Machine-learning estimates, not calculations

compound & functional & remark & result \\
\hline
CuZn(110) deposited on KBr(001) (rock salt type) & ML-estimated r2SCAN+rVV10 & this method failed a lab check: a work of adhesion's change between two substrates & ideal work of separation (W$_{sep}$) 0.36 J/m^2 \\
Immm V3B4(001) on C2/c MgGeO3(110) & ML-estimated r2SCAN+rVV10 & this method failed a lab check: work of separation & separation work 1.87 J/m^2 \\